Ni5Mo2SeO14 [R3, #146] / ML-r2SCAN+U+rVV10 / estimated band gap: 2.45 eV
Bi in Cu at 450 K / ML-DFT-r2SCAN / free energy of grain boundary segregation: -1.05 eV
melt-quenched amorphous Al22.8Mg11B8.4O57.8 / ML-r2SCAN with HSE06's shift (remark: a learned potential made the glass; this method failed a lab check) / estimated Tauc optical gap: 5.58 eV
SrInMgSbO6(110) surface [Pc, #7] / ML-DFT-r2SCAN / γ_surf: 1.35 J/m2
Sc2CoGe6 [Amm2] / ML-r2SCAN, quasi-harmonic to first order / α_V/3 at 300 K (r2SCAN): 12.8 ×10⁻⁶ K⁻¹
Ga3BC3 [P63/mmc] / ML-DFT-r2SCAN / high-frequency dielectric constant ε_∞: 6.70
SrNb3Al2Ga2Pt [P-62m, #189], (Ga_Pt + Pt_Ga) defect complex, charge: 0 / ML-DFT-r2SCAN / defect formation energy E_form of a closely spaced antisite pair: 0.51 eV
LuTc in contact with a-ZrO2 / ML-DFT-r2SCAN (remark: a learned potential made the glass; this method failed a lab check) / effective workfunction Φ_eff: 3.59 eV
amorphous Hf63K37 oxide / ML-r2SCAN+rVV10 (remark: a learned potential made the glass) / Young's modulus (Y): 77 GPa
Ta2C on top of GaAs (001) / ML-DFT-r2SCAN / specific interface energy γ_i: 1.24 J/m2
TeOCl4 [I4] / ML-r2SCAN+rVV10 (remark: without LO-TO splitting) / highest phonon wavenumber at q = 0 (without LO–TO splitting): 734 cm^-1
Gd3Mg6Zr2Ag3O16 [P21/c] / ML-DFT-r2SCAN (remark: without LO-TO splitting) / highest phonon wavenumber at q = 0 (without LO–TO splitting): 697 cm^-1